Approximate values from a learned model for real and hypothetical materials (not calculations):

Calculations on Cs2BaNb5NO13 (space group P-1) with ML-r2SCAN+U yield a vib. free energy (600 K) of -71 meV/atom.